Machine-learning estimates, not calculations

the monoclinic HfSe3(001)/orthorhombic GdAlO3(001) interface was studied in ML-estimated r²SCAN+rVV10, where its ideal work of separation equals 0.56 J m-2.

Within ML-estimated r²SCAN+rVV10, I4/mmm In(001) on Pnma ZrPtGe(101) is found to have an ideal work of separation of 2.1 J m-2.

the orthorhombic V2C(110)/cubic CuI(110) interface was studied in ML-estimated r²SCAN+rVV10 (remark: this method failed a lab check: work of separation), where its ideal work of separation equals 2.1 J m-2.

the tetragonal Ta5Si3(110)/cubic TiCoSb(110) interface was studied in ML-estimated r²SCAN+rVV10 (remark: this method failed a lab check: work of separation), where its ideal work of separation equals 3.24 J m-2.

the orthorhombic SrSn(010)/cubic TiRu(111) interface was studied in ML-estimated r²SCAN+rVV10, where its ideal work of separation equals 2.01 J m-2.

the cubic NiMnSb(100)/orthorhombic Rb2P3(111) interface was studied in ML-estimated r²SCAN+rVV10 (remark: this method failed a lab check: work of separation), where its ideal work of separation equals 1.49 J m-2.

the Pu2C3-type Y2C3(110)/antiperovskite Ti3InN(100) interface was studied in ML-estimated r²SCAN+rVV10, where its ideal work of separation equals 2.51 J m-2.

Within ML-estimated r²SCAN+rVV10, Fm-3m Al(111) on Pna21 MgGeN2(100) (remark: this method failed a lab check: work of separation) is found to have an ideal work of separation of 1.92 J m-2.